Surrogate-model predictions

- cubic Nb3Pt (111)/hexagonal LaSeF (0001) interface: ML-predicted r2SCAN+rVV10 (remark: this method failed a lab check: work of separation) interfacial work of separation 1.38 J/m²
- 1T'-MoTe2 (001)/orthorhombic TcP3 (100) interface: ML-predicted r2SCAN+rVV10 (remark: this method failed a lab check: work of separation) interfacial work of separation 0.45 J/m²